# Surrogate-model predictions

We ran ML-r2SCAN+rVV10 with HSE06 band edges on the cadmium self-interstitial (Cdᵢ) in cadmium selenide (space group P6₃/mmc, no. 194) (at the defect's most favorable μ limit) (remark: further charges may be stable) and found that its ΔH_f (E_F = E_VBM + E_g/2) is 0.1 eV.